Estimates, from a fitted model

# ML-estimated forbidden gap [electron volts]; ML-estimated enthalpy of formation [eV/atom]; ML-estimated Debye temperature [K]
Nd2ZnO4 4.10 -3.2 390
AgHf2N4H3 2.66 -0.79 340
MgLi<sub>2</sub>SiS<sub>4</sub> 4.24 -1.4 380
InP<sub>0.5</sub>Sb<sub>0.5</sub> 0.58 -0.23 240
OsBr<sub>3</sub> (osmium bromide) 1.00 -0.36 140
La<sub>4</sub>GaBO<sub>9</sub> 5.16 -3.4 390
Er4Se3I8 2.48 -1.6 130
NbTiAlSe<sub>6</sub> (niobium titanium aluminum selenide) 0.61 -1.0 220
Ru<sub>0.9</sub>V<sub>0.1</sub>O<sub>2</sub> (ruthenium vanadium oxide) 0.53 -1.2 550
Nb<sub>0.5</sub>Sn<sub>3</sub>Ir<sub>1.5</sub>Se<sub>3</sub> (niobium tin iridium selenide) 0.53 -0.51 230
ScCdClO2 4.27 -2.6 320
C5H6O7Pr 4.84 -1.1 330
Ni<sub>1.95</sub>Fe<sub>0.05</sub>Te<sub>3</sub>O<sub>8</sub> 3.74 -1.2 310
Gd<sub>2.3</sub>Sc<sub>1.7</sub>Se<sub>6</sub> (gadolinium scandium selenide) 1.18 -2.0 240
Ga<sub>2</sub>O<sub>7</sub>SiSr<sub>2</sub> 5.36 -2.9 440
Cd<sub>0.4</sub>Be<sub>0.6</sub>Te (cadmium beryllium telluride) 2.62 -0.42 230
SrSb4O11 3.60 -1.9 390
Li<sub>3</sub>SrMnAs<sub>3</sub> (lithium strontium manganese arsenide) 0.65 -0.80 290
Cs<sub>2</sub>ZrBr<sub>4.2</sub>Cl<sub>1.8</sub> 3.63 -2.1 130
Bi<sub>1.8</sub>La<sub>0.2</sub>S<sub>3</sub> (bismuth lanthanum sulfide) 1.04 -0.51 210
GaIn<sub>4</sub>Se<sub>8</sub> (gallium indium selenide) 1.95 -0.67 190
Mg<sub>2</sub>SiSe<sub>4</sub> 3.02 -1.1 280
GaSbTe<sub>3</sub> 0.67 -0.27 160
MgAs<sub>2</sub> (magnesium arsenide) 1.58 -0.41 270